Crystal & Symmetry & Method & Estimated bandgap [eV] \\
\hline
Cs8O3Br2 & C2/m, No. 12 & ML-HSE06 & 2.0 \\